Properties predicted by machine learning (not calculations)

LiHfNi3As2 [P4/nmm]
functional: ML-DFT (r2SCAN)
bulk modulus: 133 GPa

MoCoPr₂ [Amm2, no. 38]
functional: ML-DFT (r2SCAN)
remark: 4f levels left out
predicted band gap: 0.00 eV